{"compound": "monoclinic PbFe2(VO4)2(OH)2", "space_group": "C2/m", "method": "ML-r2SCAN+U", "specific heat capacity at constant volume cV (T = 298 K) [J/(g K)]": 0.510}